Estimates for ideal, clean interfaces

Formula, Functional, Remark, Work of separation [J/m²]
film of cubic HfO2 (111) on cubic Dy2O3 (110), ML-predicted r2SCAN+rVV10, -, 1.61
Au (001)/thortveitite-structured Y2Si2O7 (110), ML-predicted r2SCAN+rVV10, this method failed a lab check: a work of adhesion's change between two substrates, 0.73
film of cubic ScB12 (100) on WC-type ZrTe (10-10), ML-predicted r2SCAN+rVV10, -, 0.68
Ba (110)/BaO-terminated cubic perovskite-structured BaZrO3 (001), ML-predicted r2SCAN+rVV10, this method failed a lab check: a work of adhesion's change between two substrates, 0.66